Neural-network predictions for real and hypothetical materials (not calculations)

a-Zr0.7Lu0.3O1.13N0.48/GaN gate stack
functional: ML-r2SCAN with hybrid band edges
remark: a learned potential made the glass; this method failed a lab check
conduction band offset (CBO, barrier for electrons): 0.8 eV

a-Sr0.7Zr0.3O0.79P0.34/GaN gate stack
functional: ML-r2SCAN with hybrid band edges
remark: a learned potential made the glass; this method failed a lab check
conduction band offset (CBO, barrier for electrons): 1.1 eV

a-YScO3/1L-WSe2 gate stack
functional: ML-r2SCAN with hybrid band edges
remark: a learned potential made the glass; this method failed a lab check
conduction band offset (CBO, barrier for electrons): 2.6 eV

a-Dy0.7Si0.3O1.2N0.3/InP gate stack
functional: ML-r2SCAN with hybrid band edges
remark: a learned potential made the glass; this method failed a lab check; 4f levels left out
conduction band offset (CBO, barrier for electrons): 2.6 eV

amorphous Zr0.8Mg0.2O1.8 on InGaP2
functional: ML-r2SCAN with hybrid band edges
remark: a learned potential made the glass; this method failed a lab check
conduction band offset (CBO, barrier for electrons): 1.6 eV

a-Ti0.7Si0.3O2/1L-WSe2 gate stack
functional: ML-r2SCAN with hybrid band edges
remark: a learned potential made the glass; this method failed a lab check
conduction band offset (CBO, barrier for electrons): 0.0 eV

amorphous Sr0.8La0.2O1.1 on monolayer MoSe2
functional: ML-r2SCAN with hybrid band edges
remark: a learned potential made the glass; this method failed a lab check
conduction band offset (CBO, barrier for electrons): 2.8 eV

a-Hf0.8Ti0.2O2/GaN gate stack
functional: ML-r2SCAN with hybrid band edges
remark: a learned potential made the glass; this method failed a lab check
conduction band offset (CBO, barrier for electrons): 1.4 eV

a-Ga0.9Si0.1O1.33N0.15/GaN gate stack
functional: ML-r2SCAN with hybrid band edges
remark: a learned potential made the glass; this method failed a lab check
conduction band offset (CBO, barrier for electrons): 0.6 eV

a-Ti0.9Al0.1O1.95/4H-SiC gate stack
functional: ML-r2SCAN with hybrid band edges
remark: a learned potential made the glass; this method failed a lab check
conduction band offset (CBO, barrier for electrons): -0.4 eV

a-Ba0.7La0.3O1.5/4H-SiC gate stack
functional: ML-r2SCAN with hybrid band edges
remark: a learned potential made the glass; this method failed a lab check
conduction band offset (CBO, barrier for electrons): -0.3 eV

amorphous La0.8Zr0.2O1.6 on GaN
functional: ML-r2SCAN with hybrid band edges
remark: a learned potential made the glass; this method failed a lab check
conduction band offset (CBO, barrier for electrons): 1.8 eV

a-Si0.7Hf0.3Se2/Si gate stack
functional: ML-r2SCAN with hybrid band edges
remark: a learned potential made the glass; this method failed a lab check
conduction band offset (CBO, barrier for electrons): 1.3 eV

amorphous Si0.8Ta0.2S1.8N0.2 on GaN
functional: ML-r2SCAN with hybrid band edges
remark: a learned potential made the glass; this method failed a lab check
conduction band offset (CBO, barrier for electrons): 1.7 eV

a-Hf0.5La0.5O0.39N0.91/GaN gate stack
functional: ML-r2SCAN with hybrid band edges
remark: a learned potential made the glass; this method failed a lab check
conduction band offset (CBO, barrier for electrons): 0.6 eV

amorphous Ba0.7Ge0.3O1.3 on GaN
functional: ML-r2SCAN with hybrid band edges
remark: a learned potential made the glass; this method failed a lab check
conduction band offset (CBO, barrier for electrons): 1.3 eV

a-Ho0.9Ti0.1O1.55/Ge gate stack
functional: ML-r2SCAN with hybrid band edges
remark: a learned potential made the glass; this method failed a lab check; 4f levels left out
conduction band offset (CBO, barrier for electrons): 2.5 eV

a-Hf0.8Sc0.2O1.9/GaN gate stack
functional: ML-r2SCAN with hybrid band edges
remark: a learned potential made the glass; this method failed a lab check
conduction band offset (CBO, barrier for electrons): 1.9 eV

a-ErO1.09N0.27/GaN gate stack
functional: ML-r2SCAN with hybrid band edges
remark: a learned potential made the glass; this method failed a lab check; 4f levels left out
conduction band offset (CBO, barrier for electrons): 1.0 eV

a-Ca0.5Ta0.5O1.5N0.17/1L-MoS2 gate stack
functional: ML-r2SCAN with hybrid band edges
remark: a learned potential made the glass; this method failed a lab check
conduction band offset (CBO, barrier for electrons): 2.6 eV

a-SiMgO3/1L-MoSe2 gate stack
functional: ML-r2SCAN with hybrid band edges
remark: a learned potential made the glass; this method failed a lab check
conduction band offset (CBO, barrier for electrons): 2.5 eV

a-TaO1.82N0.45/GaN gate stack
functional: ML-r2SCAN with hybrid band edges
remark: a learned potential made the glass; this method failed a lab check
conduction band offset (CBO, barrier for electrons): 0.8 eV

amorphous Ge0.7Si0.3O1.71N0.19 on 4H-SiC
functional: ML-r2SCAN with hybrid band edges
remark: a learned potential made the glass; this method failed a lab check
conduction band offset (CBO, barrier for electrons): 0.6 eV

a-P0.7La0.3O2.2/1L-MoS2 gate stack
functional: ML-r2SCAN with hybrid band edges
remark: a learned potential made the glass; this method failed a lab check
conduction band offset (CBO, barrier for electrons): 3.5 eV

amorphous Sc0.6Nd0.4O1.5 on Ge
functional: ML-r2SCAN with hybrid band edges
remark: a learned potential made the glass; this method failed a lab check; 4f levels left out
conduction band offset (CBO, barrier for electrons): 2.7 eV

a-Ti0.6Ga0.4O1.8/1L-WS2 gate stack
functional: ML-r2SCAN with hybrid band edges
remark: a learned potential made the glass; this method failed a lab check
conduction band offset (CBO, barrier for electrons): 0.4 eV

a-BTmO3/SiGe gate stack
functional: ML-r2SCAN with hybrid band edges
remark: a learned potential made the glass; this method failed a lab check; 4f levels left out
conduction band offset (CBO, barrier for electrons): 2.8 eV

amorphous Hf0.8B0.2O1.9 on GaN
functional: ML-r2SCAN with hybrid band edges
remark: a learned potential made the glass; this method failed a lab check
conduction band offset (CBO, barrier for electrons): 2.2 eV

amorphous Be0.6Ga0.4O1.2 on GaN
functional: ML-r2SCAN with hybrid band edges
remark: a learned potential made the glass; this method failed a lab check
conduction band offset (CBO, barrier for electrons): 1.6 eV

a-Sc0.9Hf0.1O1.55/InSb gate stack
functional: ML-r2SCAN with hybrid band edges
remark: a learned potential made the glass; this method failed a lab check
conduction band offset (CBO, barrier for electrons): 3.2 eV

a-Ti0.9Y0.1O1.95/GaN gate stack
functional: ML-r2SCAN with hybrid band edges
remark: a learned potential made the glass; this method failed a lab check
conduction band offset (CBO, barrier for electrons): 0.7 eV

a-Y0.8Zr0.2O1.6/InAlAs2 gate stack
functional: ML-r2SCAN with hybrid band edges
remark: a learned potential made the glass; this method failed a lab check
conduction band offset (CBO, barrier for electrons): 1.7 eV